A fitted model's guesses for real and hypothetical materials:

compound, theory, remark, result
TmNiSb (110) (F-43m)/Ge (110) (Fd-3m), ML-r²SCAN+rVV10 with HSE06 band edges, 4f levels left out, ΔEv (TmNiSb relative to Ge) -0.16 eV
NaI (100) (Fm-3m)/CuAlTe2 (110) (I-42d), ML-r²SCAN+rVV10 with HSE06 band edges, -, ΔEv (NaI relative to CuAlTe2) -1.95 eV
InTaO4 (010) (P2/c)/MoTe2 (0001) (P63/mmc), ML-r²SCAN+rVV10 with HSE06 band edges, -, ΔEv (InTaO4 relative to MoTe2) -2.52 eV
ZnF2 (110) (P42/mnm)/KF (100) (Fm-3m), ML-r²SCAN+rVV10 with HSE06 band edges, -, ΔEv (ZnF2 relative to KF) -0.90 eV
P42/nmc HfO2(101) on I4/mcm CsN3(101), ML-r²SCAN+rVV10 with HSE06 band edges, -, ΔEv (HfO2 relative to CsN3) -0.81 eV
P-3m1 La2O3(0001) on Pnma Sb2S3(100), ML-r²SCAN+rVV10 with HSE06 band edges, -, ΔEv (La2O3 relative to Sb2S3) -1.23 eV
I41/amd HfSiO4(100) on Pnma YScO3(110), ML-r²SCAN+rVV10 with HSE06 band edges, -, ΔEv (HfSiO4 relative to YScO3) -0.96 eV
MoS2 (0001) (P63/mmc)/Bi2GeO5 (100) (Cmc21), ML-r²SCAN+rVV10 with HSE06 band edges, -, ΔEv (MoS2 relative to Bi2GeO5) 2.07 eV
In4Se3 (010) (Pnnm)/MgO (100) (Fm-3m), ML-r²SCAN+rVV10 with HSE06 band edges, -, ΔEv (In4Se3 relative to MgO) 1.91 eV
"PbTiO3 (100) (P4mm)/YPO4 (110) (I41/amd), coincidence cell 2", ML-r²SCAN+rVV10 with HSE06 band edges, -, ΔEv (PbTiO3 relative to YPO4) 1.86 eV
I41/a BaWO4(101) on P-421m BaS3(100), ML-r²SCAN+rVV10 with HSE06 band edges, -, ΔEv (BaWO4 relative to BaS3) -2.23 eV
NaF (100) (Fm-3m)/Cs2PtC2 (10-10) (P-3m1), ML-r²SCAN+rVV10 with HSE06 band edges, -, ΔEv (NaF relative to Cs2PtC2) -5.90 eV
GdTaO4 (010) (P2/c)/TiO2 (110) (P42/mnm), ML-r²SCAN+rVV10 with HSE06 band edges, 4f levels left out, ΔEv (GdTaO4 relative to TiO2) -0.70 eV
"MgO (100) (Fm-3m)/RbH (100) (Fm-3m), coincidence cell 2", ML-r²SCAN+rVV10 with HSE06 band edges, -, ΔEv (MgO relative to RbH) -0.90 eV
"AgAlSe2 (101) (I-42d)/CdZnTe2 (100) (P-4m2) [zincblende (110)], coincidence cell 2", ML-r²SCAN+rVV10 with HSE06 band edges, -, ΔEv (AgAlSe2 relative to CdZnTe2) -0.66 eV
AlInAs2 (112) (P-4m2) [zincblende (110)]/La2Zr2O7 (110) (Fd-3m), ML-r²SCAN+rVV10 with HSE06 band edges, -, ΔEv (AlInAs2 relative to La2Zr2O7) 2.96 eV